{"compound": "SmPO4", "space_group": "P21/c", "method": "ML-r2SCAN meta-GGA", "shear modulus [GPa]": 64}
{"compound": "ScGe5Ga7", "space_group": "P4/mmm, No. 123", "method": "ML-r2SCAN meta-GGA", "plasma frequency [eV]": 5.53}
{"compound": "Y2SbO5", "space_group": "P21/m", "system": "(10-1) surface", "method": "ML-r2SCAN meta-GGA", "ionization energy [eV]": 5.35}
{"compound": "MnO2C2N2", "space_group": "C2/m, No. 12", "system": "(11-1) surface plane", "method": "ML-r2SCAN+rVV10", "surface energy [J/m2]": 0.28}